A fitted model's guesses for real and hypothetical materials (not first-principles results):

ML-r²SCAN predicts that triclinic O16P4Y3Zr (P1, no. 1) has a direction-averaged coefficient of linear thermal expansion (CLTE) at 300 K of 6.6 ×10⁻⁶ K⁻¹.

ML-r²SCAN gives cubic MnPt6Zr (Fm-3m, no. 225) a direction-averaged coefficient of linear thermal expansion (CLTE) at 300 K of 9.0 ×10⁻⁶ K⁻¹.